Properties predicted by machine learning for real and hypothetical materials (not first-principles results).

We ran ML-DFT-HSE06 on the (101) surface of RbNbO3 (Amm2) (from the bulk band edges) and found that its ionization potential (IP) is 6.50 eV.